Output of a DFT surrogate for real and hypothetical materials.

a Ga3In/amorphous SiO2 gate stack was studied in ML-r2SCAN meta-GGA (remark: a learned potential made the glass; this method failed a lab check), where its effective work function equals 4.08 eV.
a (20-1)-oriented monoclinic Zn4Pd2Mg3 surface (C2/m, #12) was studied in ML-r2SCAN meta-GGA, where its surface energy equals 1.05 J/m².
Au3PdAg2 (P-3m1) was studied in ML-r2SCAN meta-GGA, where its plasma frequency equals 7.17 eV.
Within ML-r2SCAN+rVV10, orthorhombic Ir3Si4(100) with a cubic Ar(111) overlayer (remark: this method failed a lab check) is found to have a work of separation of 0.19 J/m².
A single Ga ↔ Ca site swap in hexagonal GaInCa (P-6m2, #187) (charge: 0) was studied in ML-r2SCAN meta-GGA, where its energy to exchange two nearby atoms equals 2.83 eV.
Within ML-r2SCAN meta-GGA, the (130) surface of Y5Ti2N8 (Cmcm) is found to have a work function of 3.32 eV.
Within ML-HSE06 hybrid DFT, hexagonal Mg2Sm2F (P-6m2, #187) (remark: 4f levels left out) is found to have an estimated band gap of 0.00 eV.
Interstitial Ag diffusion in monoclinic AgBiW2O8 (silver bismuth tungstate) (C2/m, #12) (ion charge: 1, path: the easiest) was studied in ML-r2SCAN on a learned potential's paths, where its migration barrier equals 0.93 eV.